Rough figures, taken from calculations and perturbed at random.

The approximate HSE data give the pairing energy (positive means attraction) for neutral pair from neutral constituents for B on C's site next to a vacancy of C in 3C-SiC (F-43m) as 1.96 eV.
Evaluating the segregation energy per point defect for a Σ11(113) grain boundary in Rh with Si for its tight atom with approximate r2SCAN (VASP, on a learned potential's structure, mesh ang: 32) gives 0.10 eV.
Next is Hf on Al's site next to Hf on Al's site in θ-Al2O3 (C2/m) (remark: the host may rearrange around Hf_Al–Hf_Al(-1)), where approximate HSE puts the trap level Et − Ev (-1/0) at 6.11 eV.
If approximate PBE0 is used for the O_N–O_N center in w-AlN, the resulting pairing energy (positive means attraction) for (O_N-O_N)′′ from O_N′ + O_N′ is about 0.97 eV.
The approximate r²SCAN value of the segregation energy from bulk GaN for Al- or Ga-site In at the AlN-on-GaN(0001) interface (2.85 x 10^14 cm^-2) is about -0.1 eV.
For the V_Zr–F_O center in monoclinic ordered Hf0.5Zr0.5O2 (Pc, alloy with ordered site occupancy) (remark: F_O–v_Zr(+1) can rearrange into a lower defect; the host may rearrange around F_O–v_Zr(+1); the host may rearrange around F_O–v_Zr(0); F_O–v_Zr can rearrange into a lower defect), the trap level Et − Ev (0/+1) expected from approximate r²SCAN is 0.21 eV.
